Ra$_{2}$Ca(BO$_{3}$)$_{2}$ (P-1), B-site Be by ML-r2SCAN with HSE06 band edges (remark: further charges may be stable) => (0/-) acceptor level above the valence band 1.37 eV
KLi4NbO5 (P-1), Fe on Nb's site by ML-HSE06 (remark: further charges may be stable) => (0/-) acceptor level above the valence band 1.84 eV
Mg$_{2}$HfO$_{4}$ (C2/m), Mg-site Li by ML-DD-RSH-CAM (remark: further charges may be stable) => (0/-) acceptor level above the valence band 2.29 eV
silver pyrotungstate (P-1), O-site N by ML-HSE06 (remark: further charges may be stable) => (0/-) acceptor level above the valence band 0.76 eV
Sb$_{2}$(HPO$_{3}$)$_{3}$ (P-1), H-on-P antisite by ML-r2SCAN with HSE06 band edges (remark: further charges may be stable) => (0/-) acceptor level above the valence band 2.58 eV
C4H7GaO8 (Ibam), Cr on C's site by ML-HSE06 (remark: further charges may be stable) => (0/-) acceptor level above the valence band 3.69 eV
Er2HfS5 (Pnma), Nb on Hf's site by ML-HSE06 (remark: further charges may be stable; 4f levels left out) => (0/-) acceptor level above the valence band 1.78 eV
silicon ditelluride (Fdd2), Si-site Al by ML-r2SCAN+rVV10 with HSE06 band edges (remark: further charges may be stable) => (0/-) acceptor level above the valence band 0.37 eV
Cu$_{2}$MgGeSe$_{4}$ (I-42m), Mg-site Li by ML-r2SCAN+rVV10 with HSE06 band edges (remark: further charges may be stable) => (0/-) acceptor level above the valence band 0.05 eV
AgAuO$_{2}$ (P2$_{1}$/c), Ag-on-Au antisite by ML-HSE06 (remark: further charges may be stable) => (0/-) acceptor level above the valence band 1.28 eV
ordered Ti$_{0.5}$Zr$_{0.5}$O$_{2}$ (P2$_{1}$), Ti monovacancy by ML-HSE06 (remark: further charges may be stable) => (0/-) acceptor level above the valence band 1.61 eV
NaDySe2 (R-3m), N on Se's site by ML-HSE06 (remark: further charges may be stable; 4f levels left out) => (0/-) acceptor level above the valence band 0.34 eV